Neural-network predictions (not first-principles results):

Co3CuIn4 (Im-3m) by ML-hybrid DFT (HSE06) -> estimated band gap 0.00 eV
Ge1 Ni7 P2 Sb2 (I4/mmm) by ML-HSE06 with spin-orbit coupling -> estimated band gap 0.00 eV
Fe1 Mo2 O8 Sn1 (C2) by ML-hybrid DFT (HSE06) -> estimated band gap 1.55 eV
ordered ZnTe₀.₂Se₀.₈ (R3m) by ML-HSE06+D3 -> estimated band gap 1.36 eV
Al1 As16 Sn7 Te8 (I4̄) by ML-HSEsol -> estimated band gap 0.08 eV
Al2In2SiSn2O10 (Pccm) by ML-hybrid DFT (HSE06) -> estimated band gap 2.88 eV
Mg6Zr9As16 (C2/m) by ML-hybrid DFT (HSE06) -> estimated band gap 0.00 eV
Zn5Se4S (P63/mmc) by ML-hybrid DFT (HSE06) -> estimated band gap 2.03 eV
F4 O1 Se1 Tl2 (Cmcm) by ML-hybrid DFT (HSE06) -> estimated band gap 4.66 eV
Ca3 F22 Ge2 Zn6 (Pnma) by ML-hybrid DFT (HSE06) -> estimated band gap 5.58 eV
Cl5 Rb3 Zn1 (I4/mcm) by ML-hybrid DFT (HSE06) -> estimated band gap 5.78 eV
Lu5 N6 Y1 (C2/m) by ML-hybrid DFT (HSE06) -> estimated band gap 0.92 eV
Bi1 In1 Na2 Se4 (I4̄m2) by ML-hybrid DFT (HSE06) -> estimated band gap 0.94 eV
FeCrOsO6 (P42nm) by ML-hybrid DFT (HSE06) -> estimated band gap 1.20 eV
Ni2 Ra1 Se4 (Cmmm) by ML-hybrid DFT (HSE06) -> estimated band gap 0.54 eV
Bi1 Li12 Na3 Sb7 Y3 (P1) by ML-hybrid DFT (HSE06) -> estimated band gap 0.91 eV
N2 O12 Ra3 Si6 (Cm) by ML-hybrid DFT (HSE06) -> estimated band gap 5.53 eV
Cl6 In1 Mg1 Sc1 (P3̄1c) by ML-hybrid DFT (HSE06) -> estimated band gap 3.55 eV
Nb1 O5 Sr3 (P4/ncc) by ML-hybrid DFT (HSE06) -> estimated band gap 1.38 eV
Ba5 La4 O13 Zr1 (P1) by ML-hybrid DFT (HSE06) -> estimated band gap 4.71 eV
SrIn2F6 (C2/c) by ML-hybrid DFT (HSE06) -> estimated band gap 4.10 eV
Be4 N4 W1 (P6₃mc) by ML-hybrid DFT (HSE06) -> estimated band gap 2.21 eV
Ca2 N4 Na1 Re1 (Pmn2₁) by ML-hybrid DFT (HSE06) -> estimated band gap 3.85 eV
Al1 Cu1 Se4 Zn2 (Cm) by ML-hybrid DFT (HSE06) -> estimated band gap 1.65 eV